Crystal	Space group	System	Method	Remark	Result
Zn3SeS2	Cc	fluorine on the selenium site (F_{Se}), at the chemical potential limit most favorable to the defect	ML-r²SCAN with HSE06 band edges	further charges may be stable	formation energy with the Fermi level at midgap 1.09 eV
Sc6Ir5Pd	Cmmm	(131)-oriented surface	ML-DFT-r2SCAN	-	surface formation energy 1.79 J/m^2
amorphous 39Al2O3·30.5P2O5·30.5SiO2	-	-	ML-r²SCAN with HSE06's shift	a learned potential made the glass; this method failed a lab check	estimated E_g (Tauc) 7.00 eV
Bi2CuTaO6	P21/c	-	ML-DFT-r2SCAN	-	formation energy from the elements -1.79 eV/atom